ML-r²SCAN gives Mg4Ti4Ag2Mo5Ru5 (P4/mmm) a formation energy from the elements of -0.27 eV per atom.

ML-r2SCAN+rVV10 with HSE06 band edges predicts that I4/mmm Pt2Si(100) on P-3m1 Sm2O2Se(01-11) (remark: this method failed a lab check; 4f levels left out) has an n-type SBH of 1.47 eV.

ML-r²SCAN gives amorphous Fe78B15Si7 (remark: a learned potential made the glass) a mass density of 7.19 g/cm³.

ML-r2SCAN+rVV10 gives CsTeS6 (Pmn2_1) a modulus of rigidity (G) of 6.3 GPa.

ML-GGA-PBEsol predicts that ScPd5Si (P4/mmm) has a bulk elastic modulus of 176 GPa.

ML-r2SCAN+U and HSE06 predicts that Cs2K4MnNi3F14 (C2) has a high-frequency dielectric constant of 2.19.

ML-r²SCAN gives Ba6Pt2Ag (R3) a formation energy from the elements of -0.50 eV per atom.

ML-r2SCAN+rVV10 gives CsScAs2Se7 (C2) an effective mass (holes) of 1.33 m_0.

an ML model of a dielectric-dependent hybrid + SOC predicts that LaGaO3/Ba0.5Ca0.5Sn0.25Ge0.75O3 on LaAl0.75Sc0.25O3(001) (remark: this method failed a lab check) has a valence-band offset (LaGaO3 minus Ba0.5Ca0.5Sn0.25Ge0.75O3) of 0.22 eV.

ML-r2SCAN+U gives CaFeSi4O10 (P4/ncc) (for T = 300 K) a monoisotopic lattice thermal conductivity of 1.90 W m⁻¹ K⁻¹.

ML-r²SCAN gives the a-SiO2/a-HfO2 heterostructure with a ternary oxide interlayer of 50 cation% Ag and 50 cation% Dy (remark: a learned potential made the glass; this method failed a lab check; the HfO2 is largely crystalline) a V_th shift of -0.835 V.

ML-r²SCAN predicts that MoCo3Al2 (P4/mmm) has a modulus of rigidity (G) of 124 GPa.